Surrogate-model predictions

{"compound": "film of NbAu2(10-10) on TaSi2(0001)", "method": "ML-r²SCAN+rVV10", "work of separation [J m⁻²]": 4.55}
{"compound": "film of Tm(0001) on Nb4AlC3(0001)", "method": "ML-r²SCAN+rVV10", "work of separation [J m⁻²]": 3.48}
{"compound": "film of Ba2ZnO3(001) on AgIn5Se8(001)", "method": "ML-r²SCAN+rVV10", "work of separation [J m⁻²]": 0.74}
{"compound": "film of Ni3Sn4(100) on LaPt2(100)", "method": "ML-r²SCAN+rVV10", "work of separation [J m⁻²]": 2.65}
{"compound": "film of CaZnF4(001) on ZnGeN2(010)", "method": "ML-r²SCAN+rVV10", "work of separation [J m⁻²]": 1.97}
{"compound": "R-3m RbTmS2(0001) on I4/mmm Sr4P2O(110)", "method": "ML-r²SCAN+rVV10", "work of separation [J m⁻²]": 0.76}
{"compound": "film of Lu2Ti2O7(100) on SiO2(001) [P41212]", "method": "ML-r²SCAN+rVV10", "work of separation [J m⁻²]": 2.34}
{"compound": "film of PdS(101) on Ca3SiO(100)", "method": "ML-r²SCAN+rVV10", "work of separation [J m⁻²]": 2.52}